Task: estimate the ML-r2SCAN meta-GGA result for the (210) surface of TiNi4Zn (F-43m).
Answer: surface energy 2.33 J/m²

Task: estimate the ML-r2SCAN+rVV10 result for a (010) slab of monoclinic CuNbCO₅ (C2/c, monoclinic).
Answer: surface energy 0.54 J/m²

Task: estimate the ML-r2SCAN meta-GGA result for a (115) slab of orthorhombic Sc₃CoAu (Fmmm, orthorhombic).
Answer: surface energy 1.31 J/m²

Task: estimate the ML-r2SCAN meta-GGA result for a (0001) slab of rhombohedral KZn₂(BO₃)F₂ (R32, rhombohedral).
Answer: surface energy 0.37 J/m²

Task: estimate the ML-r2SCAN+rVV10 result for a (203̄) slab of monoclinic Y₄As₂Se₃ (C2/m, monoclinic).
Answer: surface energy 0.68 J/m²

Q: What does ML-r2SCAN+rVV10 give for a (110) slab of tetragonal TlAlP₂ (I4̄2d, tetragonal)?
A: The surface energy is 0.86 J/m².

Task: estimate the ML-r2SCAN+rVV10 result for a (102̄) slab of monoclinic C₇H₄S₃ (C2/c, monoclinic).
Answer: surface energy 0.13 J/m²

Task: estimate the ML-r2SCAN meta-GGA result for a (101̄0) slab of trigonal Mo₂Mg₉Ga₃ (P3̄m1, trigonal).
Answer: surface energy 0.97 J/m²

Q: What does ML-r2SCAN meta-GGA give for a (100) slab of tetragonal ScMg₂Ag₃ (P4/mmm, tetragonal)?
A: The surface energy is 1.22 J/m².

Q: What does ML-r2SCAN+rVV10 give for a (110) slab of triclinic C₁₀H₉NO₆ (P1̄, triclinic)?
A: The surface energy is 0.18 J/m².

Task: estimate the ML-r2SCAN+rVV10 result for a (213̄1) slab of rhombohedral Ba₃LaAl₃Te₉ (R3, rhombohedral).
Answer: surface energy 0.52 J/m²

Q: What does ML-r2SCAN meta-GGA give for a (31̄2̄7) slab of rhombohedral PbTi₂GeO₆ (R3, rhombohedral)?
A: The surface energy is 0.59 J/m².